Machine-learning estimates, not calculations

estimated r²SCAN+rVV10 predicts that LiPd(0001)/hexagonal boron nitride (0001) (remark: this method failed a lab check: work of separation) has a work of separation per unit area of 0.56 J m⁻².

estimated r²SCAN+rVV10 predicts that HoTl(100)/Ti$_{5}$Te$_{4}$(110) has a work of separation per unit area of 1.75 J m⁻².

estimated r²SCAN+rVV10 gives titanium trialuminide (101)/ruthenium ditelluride (100) (remark: this method failed a lab check: work of separation) a work of separation per unit area of 2.25 J m⁻².

estimated r²SCAN+rVV10 predicts that Zr$_{3}$Te(101)/LaGa$_{2}$(10$\bar{1}$1) has a work of separation per unit area of 2.16 J m⁻².

estimated r²SCAN+rVV10 predicts that niobium-germanium(100)/silver oxide (100) (remark: this method failed a lab check: work of separation) has a work of separation per unit area of 4.68 J m⁻².

estimated r²SCAN+rVV10 predicts that tungsten disilicide (110)/antimony(0001) has a work of separation per unit area of 1.85 J m⁻².

estimated r²SCAN+rVV10 gives molybdenum monoboride (001)/lanthanum oxybromide (001) (remark: this method failed a lab check: work of separation) a work of separation per unit area of 0.35 J m⁻².

estimated r²SCAN+rVV10 predicts that tantalum diboride (0001)/zinc cyanamide (110) (remark: this method failed a lab check: work of separation) has a work of separation per unit area of 1.82 J m⁻².

estimated r²SCAN+rVV10 predicts that Cu$_{2}$MgSiSe$_{4}$(110)/Ag$_{3}$PSe$_{4}$(110) has a work of separation per unit area of 0.65 J m⁻².

estimated r²SCAN+rVV10 gives Ag$_{3}$Sn(001)/nickel carbide (11$\bar{2}$3) a work of separation per unit area of 2.59 J m⁻².

estimated r²SCAN+rVV10 predicts that thorium tetrachloride (101)/tetragonal lead titanate (100) has a work of separation per unit area of 0.33 J m⁻².

estimated r²SCAN+rVV10 gives PtSn$_{2}$(111)/antimony trisulfide (100) (remark: this method failed a lab check: work of separation) a work of separation per unit area of 0.37 J m⁻².

estimated r²SCAN+rVV10 predicts that trimolybdenum silicide (110)/PbTi$_{3}$O$_{7}$(100) (remark: this method failed a lab check: work of separation) has a work of separation per unit area of 1.88 J m⁻².

estimated r²SCAN+rVV10 gives Im-3m W(110) on Cmcm BaPdS2(010) (remark: this method failed a lab check: work of separation) a work of separation per unit area of 2.15 J m⁻².

estimated r²SCAN+rVV10 predicts that hexagonal lanthanum(0001)/titanium diantimonide (112) has a work of separation per unit area of 2.33 J m⁻².

estimated r²SCAN+rVV10 predicts that cobalt disilicide (110)/tin diselenide (0001) (remark: this method failed a lab check: work of separation) has a work of separation per unit area of 1.24 J m⁻².